A fitted model's guesses (not simulated directly)

In2Ga2Sn2S7 in P-4
functional: ML-r²SCAN+rVV10
vibrational free energy (50 K): 32 meV/atom

V2CoPt2 in C2/m
functional: ML-r2SCAN meta-GGA
vibrational free energy (50 K): 32 meV/atom

Sc2Ge2O5(OH)4 in R-3
functional: ML-r²SCAN+rVV10
vibrational free energy (50 K): 131 meV/atom

Hg3ZnTe4 in P-43m
functional: ML-r²SCAN+rVV10
vibrational free energy (50 K): 14 meV/atom